{"compound": "solid solution of lanthanum in tungsten at a temperature of 500 K", "method": "ML-r2SCAN", "free energy of segregation to grain boundaries [eV]": -2.7}
{"compound": "Sr2Cd3Si5Ge3N14", "space_group": "P21/m", "system": "point defect In_Si, in the growth that favours it most", "method": "ML-r2SCAN with HSE06 band edges", "remark": "further charges may be stable", "formation energy with Fermi level in mid gap [eV]": 2.4}